Learned estimates of DFT results.

compound	space group	theory	modulus of elasticity [GPa]
Ca6Al7VSnIr7	P6_3/mmc, hexagonal	ML-DFT (r2SCAN)	116
ZrTaAs3	R-3, rhombohedral	ML-DFT (r2SCAN)	133